Estimates for ideal, clean interfaces

Compound & Method & Remark & Work of separation [J/m²] \\
\hline
B1 ErAs(100) on an α-Li2O(111) substrate & estimated r²SCAN+rVV10 & this method failed a lab check: work of separation & 0.55 \\
hexagonal MoP(10-11) on a monoclinic Ga2Se3(010) substrate & estimated r²SCAN+rVV10 & this method failed a lab check: work of separation & 1.86 \\
γ-Ni(111) on a rhombohedral PdCoO2(01-12) substrate & estimated r²SCAN+rVV10 & - & 2.65 \\
P4/nmm PrOI(001) on I4/mmm Ba2ZnN2(101) & estimated r²SCAN+rVV10 & - & 0.26 \\
rhombohedral BaTiO3(11-20) on a tetragonal ZnSnP2(110) substrate & estimated r²SCAN+rVV10 & - & 1.16 \\
Fm-3m Pd(100) on Fd-3m LuIr2(100) & estimated r²SCAN+rVV10 & - & 4.36 \\
rhombohedral Ni3C(01-12) on an orthorhombic Na2PtO2(011) substrate & estimated r²SCAN+rVV10 & this method failed a lab check: work of separation & 1.28 \\
orthorhombic Pb3O4(100) on a cubic SrTiO3(110) substrate & estimated r²SCAN+rVV10 & - & 1.18 \\
orthorhombic Cr3C2(001) on a cubic CaS(100) substrate & estimated r²SCAN+rVV10 & this method failed a lab check: work of separation & 1.48 \\
hexagonal PtSb(10-11) on a cubic FeCo(110) substrate & estimated r²SCAN+rVV10 & - & 2.87 \\
hexagonal Zr5Al3C(0001) on a cubic ZnTe(111)B substrate & estimated r²SCAN+rVV10 & this method failed a lab check: work of separation & 1.57 \\
orthorhombic Ta5B6(010) on a cubic AlP(110) substrate & estimated r²SCAN+rVV10 & this method failed a lab check: work of separation & 2.55 \\
rosiaite-type PbSb2O6(10-12) on a cubic SrO(100) substrate & estimated r²SCAN+rVV10 & - & 1.13 \\
antifluorite Rh2P(111) on an orthorhombic SrCaSi(100) substrate & estimated r²SCAN+rVV10 & this method failed a lab check: work of separation & 1.83 \\
hexagonal Sr(0001) on a body-centered tetragonal Pa(110) substrate & estimated r²SCAN+rVV10 & - & 1.61 \\
P-421c Pd4Se(100) on Pm-3m TbMg(110) & estimated r²SCAN+rVV10 & - & 3.8 \\